# Machine-learning estimates for materials that may not exist (not calculations)

Task: estimate the ML-r²SCAN result for the Dy3Rh4Ge13 (321) surface (space group #223).
Answer: surface energy γ 1.06 J m-2

Task: estimate the ML-r²SCAN+rVV10 result for a-SiNH (atomic ratio Si:N:H = 57:36:7, mass density 2.571 g cm⁻³) (remark: a learned potential made the glass).
Answer: Young's modulus E 160 GPa

Q: What does ML-r²SCAN+rVV10 give for C3H4N4O2 (space group P21/c)?
A: The electron band mass is 7.3 m0.

Q: What does ML-r²SCAN+rVV10 give for monolayer HfS2 on Au(110)?
A: The unrelaxed work of separation W_sep is 0.72 J m-2.

Q: What does ML-r²SCAN+rVV10 give for the CaCuScTeS2 (010) surface (space group #63)?
A: The IP is 3.00 eV.

Q: What does ML-r²SCAN+rVV10 give for RbAcTiS4 (space group #11)?
A: The hole effective mass mp* is 1.27 m0.

Q: What does ML-r²SCAN+rVV10 give for Ga2HgAl2 (space group #139)?
A: The predicted Eg is 0.00 eV.

Task: estimate the ML-r²SCAN result for RhPdPtSb (space group #129).
Answer: predicted Eg 0.00 eV

Task: estimate the ML-r²SCAN result for the Se–Hg antisite pair in Hg2Se (space group #164) (charge: 0).
Answer: formation energy of a pair of neighbouring anti-site defects 1.79 eV

Q: What does ML-r²SCAN give for Y4Tm12Al39Rh13 (space group Cmmm)?
A: The bulk resistivity at room temperature is 55 micro-ohm cm.

Task: estimate the ML-r²SCAN result for the Sb3Re/a-Al2O3 interface (remark: a learned potential made the glass; this method failed a lab check).
Answer: effective work function 4.68 eV

Q: What does ML-HSE give for La2Cd6Rh7WO24 (space group #2)?
A: The predicted Eg is 0.05 eV.

Task: estimate the ML-r²SCAN+rVV10 result for the (114) surface of MgSeO4 (space group I41/a).
Answer: surface energy γ 0.73 J m-2

Q: What does ML-r²SCAN+rVV10 with HSE06 band edges give for hexagonal Dy(10-10) on an orthorhombic BaGeO3(001) substrate (remark: this method failed a lab check; 4f levels left out)?
A: The Schottky barrier to the conduction band is 0.21 eV.

Q: What does ML-r²SCAN+rVV10 give for the La2SiO5(−101)/Zn(0001) interface (remark: this method failed a lab check)?
A: The work of separation is 0.70 J m-2.

Q: What does ML-r²SCAN+rVV10 with HSE06 band edges give for Y at the Zr position in ZrS2 (space group #164) (remark: further charges may be stable)?
A: The (0/-1) thermodynamic transition level above the valence band edge is 0.00 eV.

Task: estimate the ML-HSE06 + spin-orbit coupling result for In0.6875Al0.3125P/ZnSe0.625Te0.375 on GaSb(001) (remark: this method failed a lab check).
Answer: valence-band offset (In0.6875Al0.3125P minus ZnSe0.625Te0.375) -0.06 eV

Q: What does ML-r²SCAN give for the BaPt5Ge3 (001) surface (space group #60)?
A: The vacuum work function is 3.56 eV.

Q: What does ML-r²SCAN give for a CuGa2/InAs(001) stack?
A: The interfacial energy is 0.63 J m-2.

Task: estimate the ML-HSE result for a Li-on-S antisite in Li2GeS3 (space group #2) (remark: further charges may be stable).
Answer: (+1/0) thermodynamic transition level above the valence band edge 2.17 eV

Task: estimate the ML-r²SCAN+D4 result for Y4Se3S3 (space group #160).
Answer: predicted Eg 2.07 eV

Q: What does ML-r²SCAN+rVV10 with HSE06 band edges give for the baddeleyite-structured ZrO2(−111)/Ti(0001) interface?
A: The Schottky barrier to the conduction band is 1.03 eV.

Task: estimate the ML-r²SCAN+rVV10 with HSE06 band edges result for Au at the Zn position in Zn2AlCr3Se8 (space group #166) (remark: further charges may be stable).
Answer: (0/-1) thermodynamic transition level above the valence band edge 0.62 eV

Task: estimate the ML-r²SCAN result for KMoO3F (space group #11).
Answer: hole effective mass mp* 8.0 m0